# Properties predicted by machine learning for known or invented materials

Gd$_{2}$SeO$_{6}$ (space group C2/c), Gd–Se antisite pair, charge: 0
functional: ML-r²SCAN
energy to exchange two nearby atoms: 4.38 eV

K$_{4}$PbO$_{4}$ (space group P-1)
functional: ML-r²SCAN
hole mass: 15.0 m_e

a-SiO$_{2}$/a-HfO$_{2}$ (oxide layer: 50% Ge + 50% Bi)
functional: ML-r²SCAN
remark: a learned potential made the glass; this method failed a lab check; the HfO2 is largely crystalline
threshold shift: -0.491 V

GdCuPb (space group P63/mmc), Pb and Cu on each other's sites, charge: 0
functional: ML-r²SCAN
energy to exchange two nearby atoms: 1.59 eV

Si$_{0.69}$Al$_{0.31}$O$_{1.274}$N$_{0.381}$ glass
functional: ML-r²SCAN with HSE06's shift
remark: a learned potential made the glass; this method failed a lab check
predicted Tauc gap: 5.75 eV

Dy$_{2}$TeS$_{2}$ (space group Pnma)
functional: ML-HSE06
formation energy: -2.07 eV/atom

ZrV$_{2}$Si (space group P4$_{2}$/mmc)
functional: ML-r²SCAN
predicted band gap: 0.00 eV

P212121 Ag2SiO3(001) on Pnnm FeAs2(010), fit 2
functional: ML-r²SCAN+rVV10 with HSE06 band edges
valence offset (film less substrate): -0.64 eV

Au2V2O7 (space group P-1)
functional: ML-r²SCAN+U
mean electron effective mass: 2.37 m_e

Cu$_{2}$Mg$_{3}$(PO$_{4}$)$_{3}$ (space group C2/c), (1 0 0) slab, from the bulk band edges
functional: ML-r²SCAN
ionization energy: 5.92 eV

HfO$_{2}$ (space group Pbcn), C substituting for O (C$_{O}$)
functional: ML-r²SCAN with HSE06 band edges
remark: further charges may be stable
transition level above valence band (+1/0): 3.00 eV

InZrTe$_{2}$ (space group R-3m), neutral Te vacancy (V$_{Te}$), under tellurium-rich conditions
functional: ML-r²SCAN+rVV10
formation energy: 2.88 eV